Machine-learning estimates, not calculations

a film of tetragonal ZrAl3(001) on monoclinic CuAl(10-1) was studied in ML-r²SCAN+rVV10, where its work of separation per unit area equals 2.66 J/m².
a film of AuCu3-type TmIn3(100) on marcasite-type CuSe2(101) was studied in ML-r²SCAN+rVV10, where its work of separation per unit area equals 2.18 J/m².
Within ML-r²SCAN+rVV10, a film of cubic CoGa(110) on rhombohedral KPrTe2(10-14) (remark: this method failed a lab check: work of separation) is found to have a work of separation per unit area of 0.9 J/m².
Within ML-r²SCAN+rVV10, a film of C15 YNi2(100) on L12 VRh3(100) is found to have a work of separation per unit area of 4 J/m².
a film of tetragonal BaSe3(100) on antifluorite Li2O(111) was studied in ML-r²SCAN+rVV10, where its work of separation per unit area equals 0.28 J/m².
Within ML-r²SCAN+rVV10, the AlN(11−20)/Zn(0001) interface (remark: this method failed its lab check) is found to have an interface separation energy of 1.27 J/m².
Within ML-r²SCAN+rVV10, a film of monoclinic Pd5B2(100) on hexagonal BeO(10-10) (remark: this method failed a lab check: work of separation) is found to have a work of separation per unit area of 1.01 J/m².
Within ML-r²SCAN+rVV10, a film of cubic ZrRu(100) on antiperovskite K3AuO(100) (remark: this method failed a lab check: work of separation) is found to have a work of separation per unit area of 1.13 J/m².